# A fitted model's guesses for known or invented materials (not calculations)

compound	theory	result
R-3m Al4C3(0001) on Ibam SiS2(100)	ML-r2SCAN+rVV10 with HSE06 band edges	band offset VBM(Al4C3) − VBM(SiS2) 2.73 eV
R-3m RbLaO2(0001) on P63/mmc BaAgP(0001)	ML-r2SCAN+rVV10 with HSE06 band edges	band offset VBM(RbLaO2) − VBM(BaAgP) -2.89 eV
tetragonal GeO2 (110) on Mg2NF (001)	ML-r2SCAN+rVV10 with HSE06 band edges	band offset VBM(GeO2) − VBM(Mg2NF) -2.25 eV
MgCl2 (0001) on BaSi2O5 (100)	ML-r2SCAN+rVV10 with HSE06 band edges	band offset VBM(MgCl2) − VBM(BaSi2O5) -2.93 eV